Estimates for ideal, clean interfaces

At the ML-estimated r2SCAN+rVV10 level, P63/mmc Dy(0001) on Pnnm PtGe2(101) shows a W<sub>sep</sub> of 3.22 J/m².

At the ML-estimated r2SCAN+rVV10 level, cubic HoTl(100) deposited on cubic PbSe(100) (remark: this method failed a lab check: work of separation) shows a W<sub>sep</sub> of 1.92 J/m².

At the ML-estimated r2SCAN+rVV10 level, Cmcm ZrSi2(021) on Fm-3m NbN(100) shows a W<sub>sep</sub> of 1.89 J/m².

According to ML-estimated r2SCAN+rVV10, tetragonal Mo<sub>2</sub>N(101) deposited on rhombohedral KLuS<sub>2</sub>(10-14) (remark: this method failed a lab check: work of separation) has a W<sub>sep</sub> of 1.24 J/m².

According to ML-estimated r2SCAN+rVV10, Fm-3m Al(100) on R-3 CaSnF6(11-20) (remark: this method failed a lab check: work of separation) has a W<sub>sep</sub> of 1.61 J/m².

At the ML-estimated r2SCAN+rVV10 level, cubic ZrMo<sub>2</sub>(111) deposited on cubic LaSb(100) shows a W<sub>sep</sub> of 2.45 J/m².

According to ML-estimated r2SCAN+rVV10, hexagonal Nb<sub>2</sub>GaC(0001) deposited on tetragonal CuAu(101) has a W<sub>sep</sub> of 3.87 J/m².

At the ML-estimated r2SCAN+rVV10 level, hexagonal Pm(0001) deposited on hexagonal Ta<sub>2</sub>AlC(0001) shows a W<sub>sep</sub> of 3.42 J/m².

At the ML-estimated r2SCAN+rVV10 level, cubic Cu<sub>3</sub>TaS<sub>4</sub>(100) deposited on tetragonal Cu<sub>2</sub>ZnSnS<sub>4</sub>(001) shows a W<sub>sep</sub> of 1.27 J/m².

According to ML-estimated r2SCAN+rVV10, orthorhombic PtGe<sub>2</sub>(110) deposited on cubic TiPtGe(100) (remark: this method failed a lab check: work of separation) has a W<sub>sep</sub> of 2.32 J/m².

At the ML-estimated r2SCAN+rVV10 level, I-42d CuInSe2(110) on Fm-3m RbCl(110) shows a W<sub>sep</sub> of 0.32 J/m².

At the ML-estimated r2SCAN+rVV10 level, cubic MgSc<sub>2</sub>S<sub>4</sub>(100) deposited on tetragonal SrMoO<sub>4</sub>(001) shows a W<sub>sep</sub> of 0.85 J/m².

At the ML-estimated r2SCAN+rVV10 level, Pt3Sn(111) on C(111) (diamond structure) (remark: this method failed its lab check) shows a W<sub>sep</sub> of 1.41 J/m².

At the ML-estimated r2SCAN+rVV10 level, cubic Ti<sub>2</sub>C(100) deposited on hexagonal LaSeF(10-10) (remark: this method failed a lab check: work of separation) shows a W<sub>sep</sub> of 1.13 J/m².

According to ML-estimated r2SCAN+rVV10, R-3m MgAl2Se4(0001) on P-3m1 Ag2BaS2(0001) has a W<sub>sep</sub> of 0.38 J/m².

According to ML-estimated r2SCAN+rVV10, orthorhombic TiGe<sub>2</sub>(111) deposited on hexagonal Zr<sub>5</sub>Al<sub>3</sub>C(10-11) has a W<sub>sep</sub> of 3.4 J/m².